formula; space group; case; method; remark; result
LuNiSb (110) with a NaCl (100) overlayer; -; -; ML-r2SCAN+rVV10; this method failed a lab check; W_sep 0.53 J/m2
C₅H₆S₄; C2/c; -; ML-HSE; -; predicted band gap 2.96 eV
film of Pt₃Sn (111) on ZrC (001); -; -; ML-r2SCAN+rVV10; this method failed a lab check; W_sep 2.67 J/m2
Y₂ZnSi₃; Fddd; neutral Y monovacancy (VY), yttrium-rich environment; ML-r²SCAN; -; ΔEf 3.84 eV
interface of Hg₀.₂₅Cd₀.₆₈₇₅Mg₀.₀₆₂₅Se₀.₄₃₇₅Te₀.₅₆₂₅ with In₀.₃₇₅Al₀.₃₁₂₅Ga₀.₃₁₂₅As₀.₈₇₅Sb₀.₁₂₅ on a (001) InP substrate; -; -; ML-HSE06 + spin-orbit coupling; this method failed a lab check; hole barrier from Hg₀.₂₅Cd₀.₆₈₇₅Mg₀.₀₆₂₅Se₀.₄₃₇₅Te₀.₅₆₂₅ into In₀.₃₇₅Al₀.₃₁₂₅Ga₀.₃₁₂₅As₀.₈₇₅Sb₀.₁₂₅ 0.06 eV
amorphous Ga₂₉Se₅₀Te₂₁; -; -; ML-r2SCAN with HSE06's shift; "a learned potential made the glass; this method failed a lab check"; predicted band gap energy by the Tauc method 1.05 eV
PbVO₃; P3̄; -; ML-r2SCAN+rVV10; -; hole mass 2.86 m_0
hexagonal MoTe₂ (0001) with a SrZrN₂ (101̄4) overlayer; -; -; ML-r2SCAN+rVV10; this method failed a lab check; W_sep 0.56 J/m2